Machine-learning estimates, not calculations

According to ML-HSE06, the Fe_Al-Si_Al pair in θ-Al2O3 has an association energy for Fe_Al(0) + Si_Al(+1) → Fe_Al–Si_Al(+1) of 0.02 eV.

According to ML-HSE06, a complex of beryllium at a hafnium site and a Cd_Hf substitution in monoclinic HfO2 has a stabilization energy of the pair in Be_Hf(0) + Cd_Hf(-2) → Be_Hf–Cd_Hf(-2) of 1.05 eV.